Estimates, from a fitted model

For each compound: ML-estimated average volume per atom [Å³]; ML-estimated bulk modulus [gigapascals]; ML-estimated Debye temperature θ_D [kelvins]
Na3Nb2Rb3O8 | 17.52, 42, 284
Fe2Pr | 17.70, 80, 241
FeAl4Ce | 17.71, 100, 409
VIO5 [Pna2_1] | 13.82, 38, 317
AlNaC2 [P4/mmm] | 13.14, 75, 555
CuMgHSe | 14.77, 51, 289
BH7Se5TaClO2 | 16.49, 15, 186
CsSiBiO4 | 18.06, 37, 257
LiCsH4S2As2O6 | 15.24, 19, 240
TmBaSi4N7 | 11.81, 180, 644
Sr2Ca3Y2IrO10 | 13.89, 120, 425
SbH16C6I5As2 | 17.13, 9, 151
Er2SrSiGe3 | 22.3, 71, 288
Na10Ti2C6O7 | 14.19, 43, 393
YMg2NbO6 | 11.43, 150, 568
Cd4P3Rb | 24.9, 40, 217
Cl10CoRb2Sn3 | 28.8, 16, 164
CsPH3S3N | 20.3, 11, 177
GaTb3Se6 | 25.3, 64, 233
K2V2H2O7 | 13.93, 27, 309
Ba3CaO9V2 | 15.64, 80, 378
NaSi2P3O12 | 11.58, 75, 638
VCaSe2O | 18.11, 68, 269
Fe2F5 | 12.72, 47, 391